Approximate values from a learned model for known or invented materials (not calculations)

Calculations on Pd3Zn5Mo8O24 (P222) with ML-r²SCAN+U yield a separation between the lowest conduction band and the next one of the same spin of 0.02 eV.